Estimates from a network trained on simulations for materials that may not exist.

- monoclinic SrCoF<sub>5</sub> (space group C2/c): ML-r2SCAN+U and HSE06 linear birefringence 0.052